Approximate values from a learned model for known or invented materials.

Y3Ge [P4/nmm], (103) surface
functional: ML-r²SCAN
surface formation energy: 1.1 J m-2

(201̄)-oriented MoFeSc₉P₃C₃ surface [C2/m]
functional: ML-r²SCAN
surface formation energy: 1.3 J m-2

(210)-oriented Y₄OsSc₅ surface [P4/mmm]
functional: ML-r²SCAN
surface formation energy: 1.2 J m-2

ScGa4Si3 [P4/mmm], (101) surface
functional: ML-r²SCAN
surface formation energy: 0.6 J m-2

(100)-oriented Mn₃SeS₂ surface [C2]
functional: ML-r²SCAN
surface formation energy: 0.6 J m-2

(100)-oriented GaPrBa₂Se₅ surface [Cmc2₁]
functional: ML-r2SCAN+rVV10
surface formation energy: 0.8 J m-2

CaAu8In2 [C2/m], (31-1) surface
functional: ML-r²SCAN
surface formation energy: 0.7 J m-2

(201)-oriented V₇Ti₂Sc₃Si₁₂B₁₂ surface [Pbam]
functional: ML-r²SCAN
surface formation energy: 2.2 J m-2

(210)-oriented SrBe₂ surface [Fm3̄m]
functional: ML-r²SCAN
surface formation energy: 0.5 J m-2

(0001)-oriented CrTl₂NaF₆ surface [P3̄m1]
functional: ML-r²SCAN
surface formation energy: 0.2 J m-2

Ge2Bi3Sb8Ir4S15 [Cmmm], (110) surface
functional: ML-r2SCAN+rVV10
surface formation energy: 0.6 J m-2

KScH2As2O8 [C2/c], (100) surface
functional: ML-r²SCAN
surface formation energy: 0.4 J m-2

(023)-oriented Mn₂LaSiC surface [Cmcm]
functional: ML-GGA-PBEsol
surface formation energy: 2.0 J m-2

(010)-oriented SnZrS₄ surface [Imm2]
functional: ML-r²SCAN
surface formation energy: 0.2 J m-2

(101)-oriented AlCd₂CuTe₄ surface [I4̄2m]
functional: ML-r2SCAN+rVV10
surface formation energy: 0.5 J m-2

(001)-oriented In₃Pt₂Ca₂ surface [C2/m]
functional: ML-r²SCAN
surface formation energy: 0.9 J m-2

(221̄)-oriented CuGeSi₃As₃ surface [Cm]
functional: ML-r²SCAN
surface formation energy: 0.9 J m-2

(120)-oriented C₂₂H₂₄CuN₄O₄ surface [P1]
functional: ML-r²SCAN
surface formation energy: 0.1 J m-2

(111)-oriented ZnPt₉Ti₂ surface [P4/mmm]
functional: ML-r²SCAN
surface formation energy: 2.1 J m-2

(001)-oriented YFr₃Te₃ surface [C2/m]
functional: ML-r²SCAN
surface formation energy: 0.1 J m-2

(001)-oriented Ti₂CaTe₅ surface [P4/mmm]
functional: ML-r2SCAN+rVV10
surface formation energy: 0.3 J m-2

(111)-oriented Al₂Ir₂RuGe₃ surface [P4̄n2]
functional: ML-r²SCAN
surface formation energy: 1.7 J m-2

(101)-oriented SnCd₅Li₆Sb₄ surface [I4̄]
functional: ML-r²SCAN
surface formation energy: 0.5 J m-2

(001)-oriented Mo₂Ag₂O₇ surface [P2₁/c]
functional: ML-r²SCAN
surface formation energy: 0.4 J m-2